monolayer PtSe2 on RhTe2; ML-r2SCAN+rVV10 with HSE06 band edges (remark: this method failed a lab check); electron barrier 0.83 eV
junction between K0.5Ag0.5Nb0.75Sb0.25O3 and calcium zirconate on AgSbO3(001); an ML model of a dielectric-dependent hybrid + SOC (remark: this method failed a lab check); hole barrier from the first layer into the second 0.55 eV
tetragonal In2CuKS4 in I-4, tetragonal; ML-r2SCAN; bulk modulus 43.1 GPa
tetragonal Ni2DyO4 in I4_1/amd, tetragonal; ML-r2SCAN+U; electron effective mass 1.52 m_e
gallium nitride–amorphous Tm0.8N0.2O1.7 interface; ML-r2SCAN with hybrid band edges (remark: a learned potential made the glass; this method failed a lab check; 4f levels left out); electron barrier 1.53 eV
tetragonal CaLi2I4 in P4_122, tetragonal; ML-r2SCAN and HSE06; static dielectric constant 8.2
orthorhombic Co2TiGe2 in Pmma, orthorhombic, (001) facet; ML-r2SCAN; adsorption energy of H by r2SCAN -0.61 eV
amorphous Ge36Ga27Te37; ML-r2SCAN with HSE06's shift (remark: a learned potential made the glass; this method failed a lab check); predicted Tauc gap 0.67 eV